Properties predicted by machine learning for known or invented materials (not calculations)

CsHgAsO4 (P-1) | ML-r2SCAN with spin–orbit coupling | r²SCAN energy gap with spin-orbit interaction 2.38 eV
AgRb2SbS4 (P-1) | ML-r2SCAN with spin–orbit coupling | r²SCAN energy gap with spin-orbit interaction 1.82 eV
SnBeAg2SeS3 (Cm) | ML-r2SCAN with spin–orbit coupling | r²SCAN energy gap with spin-orbit interaction 0.71 eV
magnesium zinc bromide (Mg3ZnBr8) (R-3m) | ML-r2SCAN with spin–orbit coupling | r²SCAN energy gap with spin-orbit interaction 3.84 eV